Estimates from a network trained on simulations for known or invented materials.

Calculations on the InxGa1−xSb (x = 0.1875)/Al0.5Ga0.5As0.5625Sb0.4375 heterojunction, pseudomorphic on In0.875Al0.125As(001) with ML-HSE06 with spin–orbit coupling (remark: this method failed a lab check) yield a hole barrier from the first layer into the second of 0.55 eV.
With an ML model of the study of a defect (r2SCAN, against HSE06's band edges, with one trapped carrier's self-interaction removed), we obtain for the manganese interstitial in magnesium mercury sulfide (Mg3HgS4) (P-43m, No. 215) (remark: further charges may be stable) a defect's formation energy in mid-gap, under the growth that favours it of 1.29 eV.